Learned estimates of DFT results for possibly hypothetical materials (not simulated directly).

compound & symmetry & system & theory & result \\
\hline
TiZrO4 & P-1, #2 & neutral Zr monovacancy, μ_Zr at the Zr-rich limit & ML-r2SCAN meta-GGA & formation energy without structural relaxation 18.8 eV \\
HgCu2GeSeS3 & Cm, #8 & H interstitial defect & ML-r2SCAN, against HSE06's band edges & depth of the defect's deepest level from the nearer band edge 0.140 eV \\
Rh5Sn2 & Ibam & - & ML-r2SCAN meta-GGA & C_abs/V of a small sphere in water (700–1350 nm) 3.37 μm²/μm³ \\
CuAlGeS4 & I-4 & at 300 K & ML-r2SCAN meta-GGA & lattice thermal diffusivity 5.1 mm²/s \\
BiAgCs2 & Cmcm, #63 & - & ML-r2SCAN shifted to the HSE06 gap+SOC & refractive index n (λ = 589 nm) 3.73 \\
Zr5MoZn4 & P4/mmm & - & ML-r2SCAN meta-GGA & interband contribution to ε2 at 1 eV 30.3 \\
CrTi3Se6 & R-3, #148 & - & ML-r2SCAN meta-GGA & average speed of sound 3.07 km s⁻¹ \\
V3NbHf4TeN6 & I-4m2, #119 & - & ML-r2SCAN meta-GGA & R at λ = 550 nm 47.9 % \\
CaBaOF4 & Fdd2, #43 & T/K = 300 & ML-r2SCAN+U & median MFP of heat-carrying phonons 10.1 nm \\
Sr5MgIn3Sb7Ir3Rh3 & P4mm, #99 & - & ML-r2SCAN meta-GGA & R at λ = 650 nm 49.0 % \\
Pt3Ni9Co5GaMg6 & R-3m, #166 & - & ML-r2SCAN meta-GGA & ρλ along the worst axis 17.4 ×10⁻¹⁶ Ω m² \\
ScNaSe2 & R-3m, #166 & - & ML-r2SCAN and r2SCAN+rVV10 & index of refraction (n) 2.48 \\
Zn3Ca5 & P6_3/mcm, #193 & - & ML-r2SCAN meta-GGA & localised surface plasmon Q factor (−ε1/ε2) for 633 nm light 1.67 \\
Ir4ScB & P6/mmm, #191 & - & ML-r2SCAN meta-GGA & elastic modulus c12 196 GPa \\
Nb2ZnSr3O9 & Pnn2, #34 & T/K = 300 & ML-r2SCAN+U & lattice thermal diffusivity 0.74 mm²/s \\
SnY10GeS8 & P-6m2, #187 & - & ML-r2SCAN+rVV10 & spectral width of the hyperbolic regime 0.000 eV \\
Fe9Sc2Th & R-3m, #166 & - & ML-r2SCAN meta-GGA & magnitude of the spin polarisation of the Fermi-level density of states 41.3 % \\
Cd4CaTe5 & R3m, #160 & T/K = 300 & ML-r2SCAN+rVV10 & heat-capacity-weighted mean anharmonic linewidth relative to frequency (%) 2.77 \\
BaAs2 & Pna2_1, #33 & - & ML-r2SCAN meta-GGA & mean vibrational frequency 119 cm⁻¹ \\
Cu13MnSi2S4 & Pmmm, #47 & - & ML-r2SCAN+rVV10 & DOS(EF) 0.191 per eV per atom \\
MnSbTe2Cl & C2/m, #12 & - & ML-r2SCAN+rVV10 & bulk modulus 31 GPa \\
La3Ga5IrO14 & P321 & - & ML-r2SCAN meta-GGA & B/G ratio 3.26 \\
Ca3V2O8 & R-3m & - & ML-r2SCAN meta-GGA & elastic modulus c11 159 GPa \\
C10H12Ac2O16 & P2_1/c, #14 & - & ML-r2SCAN+rVV10 & elastic modulus c44 20.4 GPa \\